| Formula | Space group | Theory | Remark | Result |
|---|---|---|---|---|
| a-Sn0.76Zn0.15Ge0.09O1.85 | - | ML-r²SCAN+rVV10 | a learned potential made the glass | density 6.30 g/cm³ |
| TlIn2Cl7 | Imm2 | ML-HSE06 | - | estimated band gap 4.56 eV |